# A fitted model's guesses for possibly hypothetical materials (not first-principles results)

Cr$_2$Si$_5$O$_{10}$ (space group C2/m, no. 12) was studied in ML-PBEsol, where its shear elastic modulus equals 28.3 GPa. Within ML-r2SCAN, InAgMg$_{14}$ (space group P4/mmm, no. 123) is found to have a shear elastic modulus of 19.8 GPa. Cs2LiInP2 (space group Ibam) was studied in ML-r2SCAN+rVV10, where its shear elastic modulus equals 15.0 GPa. Within ML-PBEsol, Mg2TiPd3 (space group P4/m) is found to have a shear elastic modulus of 38.6 GPa. Ga$_2$PtF$_8$ (space group C2/m, no. 12) was studied in ML-r2SCAN+rVV10, where its shear elastic modulus equals 28.9 GPa. Lu$_4$GeC$_2$O (space group P$\bar{6}$m2, no. 187) was studied in ML-r2SCAN, where its shear elastic modulus equals 88 GPa. Fe$_3$Cr$_2$K$_9$SiO$_{15}$ (space group Pccm, no. 49) was studied in ML-r2SCAN, where its shear elastic modulus equals 29.1 GPa. Within ML-r2SCAN, PtPd$_2$Sr$_6$ (space group P$\bar{3}$m1, no. 164) is found to have a shear elastic modulus of 11.7 GPa. Within ML-r2SCAN, CrGd$_6$O$_{12}$ (space group R$\bar{3}$, no. 148) is found to have a shear elastic modulus of 58 GPa. In$_{14}$Tl$_2$Sr$_7$RaS$_{32}$ (space group Fd$\bar{3}$m, no. 227) was studied in ML-r2SCAN, where its shear elastic modulus equals 20.2 GPa. InRh3O6 (space group Cmmm) was studied in ML-r2SCAN, where its shear elastic modulus equals 82 GPa. Within ML-r2SCAN, VMg$_2$O$_4$Cl (space group Pbcm, no. 57) is found to have a shear elastic modulus of 41.4 GPa. PtMnP (space group Pmn2$_1$, no. 31) was studied in ML-r2SCAN, where its shear elastic modulus equals 45.5 GPa. Within ML-r2SCAN, Ti3InAl2 (space group P4/mmm) is found to have a shear elastic modulus of 75 GPa. Ir$_3$PrSi$_7$ (space group R$\bar{3}$c, no. 167) was studied in ML-r2SCAN, where its shear elastic modulus equals 123 GPa. Within ML-r2SCAN, NiAlY$_2$C (space group P4/mmm, no. 123) is found to have a shear elastic modulus of 59 GPa. Within ML-r2SCAN+rVV10, Ir$_4$Ba$_5$As$_4$Cl$_2$F$_4$ (space group I4/mmm, no. 139) is found to have a shear elastic modulus of 37.2 GPa. Within ML-r2SCAN, ordered Zn$_2$Si$_{1.5}$Ge$_{1.5}$O$_8$ (space group P$\bar{1}$, no. 2) is found to have a shear elastic modulus of 51 GPa. AlAuNb$_2$ (space group I4/mmm, no. 139) was studied in ML-r2SCAN, where its shear elastic modulus equals 46.8 GPa. Within ML-PBEsol, V4SiGeH4 (space group Amm2) is found to have a shear elastic modulus of 99 GPa. Nb2IrTa (space group P4/nmm) was studied in ML-r2SCAN, where its shear elastic modulus equals 82 GPa. Within ML-r2SCAN+rVV10, LaSe2 (space group P4/nmm) is found to have a shear elastic modulus of 37.9 GPa. Within ML-r2SCAN, Zn$_3$NiCa$_3$ (space group C2/m, no. 12) is found to have a shear elastic modulus of 16.3 GPa. PaMn$_4$Si$_6$Ni$_6$Pt (space group Immm, no. 71) was studied in ML-r2SCAN, where its shear elastic modulus equals 87 GPa. Within ML-r2SCAN, FeIr$_2$Mo$_2$B$_5$ (space group Imm2, no. 44) is found to have a shear elastic modulus of 164 GPa. Rb4NaF6 (space group R-3c) was studied in ML-r2SCAN, where its shear elastic modulus equals 12.8 GPa. C4Zn14Na2O9S4 (space group Pc) was studied in ML-r2SCAN+rVV10, where its shear elastic modulus equals 28.1 GPa. Sn$_2$Ca$_3$Y (space group Pm, no. 6) was studied in ML-r2SCAN, where its shear elastic modulus equals 25.8 GPa. Within ML-r2SCAN, V3Cu6PtW3Au3 (space group P4/mmm) is found to have a shear elastic modulus of 62 GPa. Within ML-r2SCAN, RuLaSi$_3$ (space group I4mm, no. 107) is found to have a shear elastic modulus of 65 GPa. Within ML-r2SCAN, DyVN (space group P4/nmm) is found to have a shear elastic modulus of 90 GPa. CrPt3Te5 (space group P3m1) was studied in ML-r2SCAN+rVV10, where its shear elastic modulus equals 25.4 GPa.